Estimates, from a fitted model

For each compound: ML-estimated enthalpy of formation [eV/atom]; ML-estimated atomic volume [Å³]
AmAs, -1.46, 25.6
PuS2, -1.86, 20.7
FeU2NaO8, -2.85, 12.99
S22Th4Yb11, -2.25, 22.8
Ag6U3CsB5O20, -2.21, 13.83
Pu0.25W0.75I3, -0.47, 37.2
PaN2, -1.82, 12.78
PuSi3, -0.48, 16.90
Np3S4, -1.94, 21.7
Y2.91Th0.09Fe5O12, -2.60, 11.90
monoclinic U0.5Ti2.5O6 [C2/m, No. 12], -3.36, 11.39
UZnO4, -2.77, 12.89
MgH2UO5, -2.47, 11.67
PuSrO3, -3.45, 15.48
Th2SN2, -2.27, 19.08
CoU2BaRb4S10, -1.58, 28.1
Li2UTiO6, -3.05, 11.29
Cd4Np3, -0.16, 24.4
Cu10U7, 0.00, 17.33
Hf0.95Th0.05N1.2, -1.86, 11.58
Cu3U2P10S24, -0.56, 22.9
Ru6Al3Th, -0.47, 15.39
triclinic USe2O9 [P-1, No. 2], -1.52, 15.32
Mg2U, 0.05, 24.4
RbPoCl3, -1.34, 32.4
NaPuCu2Cl6, -1.70, 23.6
CuU, 0.03, 18.37
PuNaRb2Cl6, -2.34, 31.0
Mg3Po2C12Cl22, -0.55, 24.2
AgThOSb [C2/c], -1.84, 20.2
U2Y3, 0.02, 29.0